{"formula": "Hg3V2O7", "sg": "Cmc21", "xc": "ML-r2SCAN+U shifted to the HSE06 gap", "refractive index for 589 nm light polarised parallel to the c-axis": 2.60}